| crystal | space group | method | F_vib including zero-point energy at 1000 K [meV per atom] |
|---|---|---|---|
| CuAlS2 | Pnna | ML-r2SCAN | -319 |